Surrogate-model predictions

Q: What does surrogate r2SCAN+rVV10 give for Fm-3m Ag (110)/Fm-3m CoO (100) (remark: this method failed a lab check: work of separation)?
A: The work of interfacial separation is 1.22 J m⁻².

Task: estimate the surrogate r2SCAN+rVV10 result for Fd-3m ZrMo2 (100)/P-62m Pt2Ge (10-10).
Answer: work of interfacial separation 4.86 J m⁻²

Task: estimate the surrogate r2SCAN+rVV10 result for Pnnm PtGe2 (110)/R-3m NaHoS2 (10-14) (remark: this method failed a lab check: work of separation).
Answer: work of interfacial separation 0.67 J m⁻²

Task: estimate the surrogate r2SCAN+rVV10 result for Pbam Bi2Al4O9 (001)/Fm-3m MgSe (100).
Answer: work of interfacial separation 0.72 J m⁻²

Task: estimate the surrogate r2SCAN+rVV10 result for Pnma Sb2Se3 (101)/R-3m Sr2NBr (10-14).
Answer: work of interfacial separation 0.72 J m⁻²

Task: estimate the surrogate r2SCAN+rVV10 result for R-3 NaBiO3 (0001)/Amm2 BaTiO3 (100).
Answer: work of interfacial separation 0.91 J m⁻²

Q: What does surrogate r2SCAN+rVV10 give for R32 Ni3Se2(10-11) on R-3m LiRhO2(10-14) (remark: this method failed a lab check: work of separation)?
A: The work of interfacial separation is 1.46 J m⁻².

Task: estimate the surrogate r2SCAN+rVV10 result for R-3c LaCuO3(10-14) on Pm-3m ThTe(110).
Answer: work of interfacial separation 5.87 J m⁻²

Q: What does surrogate r2SCAN+rVV10 give for R-3m Ti5Al2C3 (0001)/I4/mmm Th2N2Te (103) (remark: this method failed a lab check: work of separation)?
A: The work of interfacial separation is 2.29 J m⁻².

Q: What does surrogate r2SCAN+rVV10 give for Fm-3m Rh (111)/P63/mcm Zr5Ge3 (0001)?
A: The work of interfacial separation is 4.25 J m⁻².

Task: estimate the surrogate r2SCAN+rVV10 result for Fm-3m ScB12 (100)/P63/mmc Sr (0001).
Answer: work of interfacial separation 2.35 J m⁻²

Task: estimate the surrogate r2SCAN+rVV10 result for P4/mmm Sr2Nb5O9 (001)/Fd-3m ZnAl2O4 (100) (remark: this method failed a lab check: work of separation).
Answer: work of interfacial separation 2.55 J m⁻²

Task: estimate the surrogate r2SCAN+rVV10 result for Pm-3m BaNbO3 (100)/F-43m NbFeSb (110) (remark: this method failed a lab check: work of separation).
Answer: work of interfacial separation 2.03 J m⁻²

Task: estimate the surrogate r2SCAN+rVV10 result for Pm-3m TbHg (111)/I4/mcm Nb5Ge3 (110).
Answer: work of interfacial separation 3.07 J m⁻²

Task: estimate the surrogate r2SCAN+rVV10 result for Fm-3m Ag (100)/F-43m TaRuSb (110) (remark: this method failed a lab check: work of separation).
Answer: work of interfacial separation 2.3 J m⁻²

Q: What does surrogate r2SCAN+rVV10 give for Pm-3m LuMg (100)/I41/a CaMoO4 (101) (remark: this method failed a lab check: work of separation)?
A: The work of interfacial separation is 2.33 J m⁻².